Machine-learning estimates, not calculations

Compound & Theory & Remark & Interface separation energy [J m-2] \\
\hline
Ti$_{2}$O$_{3}$(0001) [R$\bar{3}$c] on a Mg$_{2}$Ge(111) [Fm$\bar{3}$m] substrate & surrogate r2SCAN+rVV10 & this method failed a lab check: work of separation & 1.46 \\
Nb$_{2}$B$_{3}$(010) [Cmcm] on a MgV$_{2}$O$_{6}$(001) [C2/m] substrate & surrogate r2SCAN+rVV10 & this method failed a lab check: work of separation & 2.6 \\
Pm-3m ScPt3(100) on F-43m ScAuSn(100) & surrogate r2SCAN+rVV10 & this method failed a lab check: work of separation & 3.25 \\
Mo$_{3}$Si(110) [Pm$\bar{3}$n] on a ZrRh$_{3}$(111) [Pm$\bar{3}$m] substrate & surrogate r2SCAN+rVV10 & - & 4.56 \\
ZnS(110) [F$\bar{4}$3m] on a Sr$_{3}$P$_{4}$(010) [Fdd2] substrate & surrogate r2SCAN+rVV10 & - & 0.9 \\
Pt$_{2}$Ge$_{3}$(100) [Pnma] on a BaBiO$_{3}$(010) [C2/m] substrate & surrogate r2SCAN+rVV10 & this method failed a lab check: work of separation & 1.89 \\
Ti$_{4}$O$_{5}$(101) [I4/m] on a GaSe(0001) [P$\bar{6}$m2] substrate & surrogate r2SCAN+rVV10 & this method failed a lab check: work of separation & 1.47 \\
Fm-3m ThN(100) on P63/mmc Ti(0001) & surrogate r2SCAN+rVV10 & - & 2.96 \\
Pnnm PtO2(010) on Cc Cu2GeSe3(010) & surrogate r2SCAN+rVV10 & - & 1.33 \\
YGe$_{3}$(010) [Cmcm] on a ZrGe$_{2}$(010) [Cmcm] substrate & surrogate r2SCAN+rVV10 & - & 3.68 \\
VB(010) [Cmcm] on an AgInS$_{2}$(110) [I$\bar{4}$2d] substrate & surrogate r2SCAN+rVV10 & this method failed a lab check: work of separation & 2.5 \\
P63/mmc Hf(0001) on R-3c IrF3(0001) & surrogate r2SCAN+rVV10 & this method failed a lab check: work of separation & 5.85 \\